ML-r²SCAN+D3 predicts that amorphous germanium-arsenic-selenium-sulfur (8 at.% Ge, 8 at.% As, 23 at.% Se and 61 at.% S) (remark: a learned potential made the glass) has a per-atom formation energy of -0.02 eV per atom.
ML-DFT-r2SCAN gives amorphous Se77La23 oxynitride with 20% N (remark: a learned potential made the glass) a per-atom formation energy of -1.73 eV per atom.